Rough figures, taken from calculations and perturbed at random

crystal	space group	case	theory	remark	result
HfSiO4	I41/amd	P on Si's site next to a vacancy of Hf	approximate HSE06 hybrid DFT	the host may rearrange around P_Si–v_Hf(+2); the host may rearrange around P_Si–v_Hf(+1); P_Si–v_Hf can rearrange into a lower defect	transition level above valence band (+2/+1) 0.73 eV
InP (indium monophosphide)	F-43m, No. 216	interstitial vanadium diffusion, zinc-blende, 3+ charge state, unpaired electrons: 2	approximate r2SCAN meta-GGA	The program warned of excitonic_instability at the lowest form or on the highest hop, so an electronic state may not be the lowest	migration barrier (in all three dimensions) 1.06 eV
hexagonal La2O3	P-3m1	vacancy of O next to interstitial H	approximate HSE06 hybrid DFT	the atom fills the vacancy	binding energy (positive if they attract) (between neutral defects) 3.27 eV
wurtzite gallium mononitride	-	Ca substituting for Ga complexed with the Li interstitial (Ca_Ga–Li_i)	approximate HSE06 hybrid DFT	-	transition level above valence band (+1/0) 0.73 eV
Si2N2O (disilicon dinitride oxide)	Cmc21, No. 36	P_i diffusion, orthorhombic, 1+ charge state	approximate r2SCAN meta-GGA	-	migration barrier (along [0 0 1]) 1.27 eV
HfO2 (hafnium dioxide)	P21/c, No. 14	Ar_i diffusion, monoclinic, neutral charge state	approximate r2SCAN meta-GGA	-	migration barrier (within the (1 0 0) plane) 2.82 eV
4H-carborundum	-	N substituting for C complexed with N substituting for C (N_C–N_C)	approximate HSE06 hybrid DFT	-	binding energy (positive if they attract) (N_C(+1) + N_C(+1) + 2 e⁻ → N_C–N_C(0)) 0.07 eV
monoclinic ZrO2	P21/c	Ca on Zr's site next to interstitial H	approximate HSE06 hybrid DFT	-	transition level above valence band (-1/-3) 4.99 eV
α-quartz silicon(IV) oxide	-	C substituting for Si complexed with the Cu interstitial (C_Si–Cu_i)	approximate HSE06 hybrid DFT	C_Si–Cu_i can rearrange into a lower defect	binding energy (positive if they attract) (Fermi level at the valence band's top) -0.03 eV
Al2O3	R-3c	Zr migration by the vacancy mechanism, corundum, on Al's site, paired with a vacancy of Al, charge -2	approximate r2SCAN meta-GGA	-	migration barrier (in all three dimensions) 2.52 eV
HfZrO4	Pc	N on O's site next to W on Hf's site, an ordered alloy	approximate HSE06 hybrid DFT	the host may rearrange around N_O–W_Hf(+7); N_O–W_Hf(+7) may not be converged; N_O–W_Hf(+5) may not be converged; a level of N_O–W_Hf may be missing	transition level above valence band (+7/+5) 1.2 eV
beta-trisilicon tetranitride	-	P substituting for Si complexed with a N vacancy (P_Si–V_N)	approximate HSE06 hybrid DFT	P_Si–v_N can rearrange into a lower defect	binding energy (positive if they attract) (Fermi level at the valence band's top) -1.26 eV